crystal  theory  remark  hole barrier [eV]
La on β-Ga2O3(100)  ML-r²SCAN with HSE06 band edges  this method failed a lab check  4.21
TiAl2/Si(111), with interfacial Se  ML-r²SCAN with HSE06 band edges  this method failed a lab check  0.80
NbS/ZnTe(110)  ML-r²SCAN with HSE06 band edges  this method failed a lab check  0.69
AuCu3/AlGaN2(0001)  ML-r²SCAN with HSE06 band edges  this method failed a lab check  2.35
Hf5Si3/H-terminated diamond(111)  ML-r²SCAN with HSE06 band edges  this method failed a lab check  0.69
Ti3Pt5 on Si(111)  ML-r²SCAN with HSE06 band edges  this method failed a lab check  0.52
Ti2AlN/H-terminated diamond(110)  ML-r²SCAN with HSE06 band edges  this method failed a lab check  0.34
Mo2B on ZnTe(001)  ML-r²SCAN with HSE06 band edges  this method failed a lab check  0.63
ScNiGa2/α-Ga2O3(11-20)  ML-r²SCAN with HSE06 band edges  this method failed a lab check  4.37
WRh3/Ge(100)  ML-r²SCAN with HSE06 band edges  this method failed a lab check  0.02
TiPt8 on AlAs(001)  ML-r²SCAN with HSE06 band edges  this method failed a lab check  1.04
Hf5Sn3 on AlGaSb2(001)  ML-r²SCAN with HSE06 band edges  this method failed a lab check  0.36
ZrGa/CdTe(110)  ML-r²SCAN with HSE06 band edges  this method failed a lab check  1.20
LaPb3/c-BN(110)  ML-r²SCAN with HSE06 band edges  this method failed a lab check  3.59
ZrOs2 on ZnO(000-1)  ML-r²SCAN with HSE06 band edges  this method failed a lab check  2.53
V/Ge(111)  ML-r²SCAN with HSE06 band edges  this method failed a lab check  0.03
Sn4As3/diamond(111)  ML-r²SCAN with HSE06 band edges  this method failed a lab check  1.24
Mo3Os on Si(110)  ML-r²SCAN with HSE06 band edges  this method failed a lab check  0.62
LaRu2/β-Ga2O3(-201)  ML-r²SCAN with HSE06 band edges  this method failed a lab check  4.42
TiB on α-Ga2O3(0001)  ML-r²SCAN with HSE06 band edges  this method failed a lab check  4.73
TiP/AlN(0001)  ML-r²SCAN with HSE06 band edges  this method failed a lab check  3.17
Ag3In/Si(110), with interfacial F  ML-r²SCAN with HSE06 band edges  this method failed a lab check  0.44
YRh5/BeTe(110)  ML-r²SCAN with HSE06 band edges  this method failed a lab check  0.69
PtSn on ZnSe(001)  ML-r²SCAN with HSE06 band edges  this method failed a lab check  1.16
RuGa on O-terminated diamond(001)  ML-r²SCAN with HSE06 band edges  this method failed a lab check  1.89
LaRh2 on GaAs(001)  ML-r²SCAN with HSE06 band edges  this method failed a lab check  0.79
NiZn/Ge(110)  ML-r²SCAN with HSE06 band edges  this method failed a lab check  0.13
Nb4N5/AlSb(110)  ML-r²SCAN with HSE06 band edges  this method failed a lab check  0.56
MoN/diamond(100)  ML-r²SCAN with HSE06 band edges  this method failed a lab check  1.18
Ag on GaN(000-1)  ML-r²SCAN with HSE06 band edges  this method failed a lab check  0.83
Pd2B on Si(001), with segregated Li  ML-r²SCAN with HSE06 band edges  this method failed a lab check  0.61
NiSi/AlGaN2(10-10)  ML-r²SCAN with HSE06 band edges  this method failed a lab check  2.64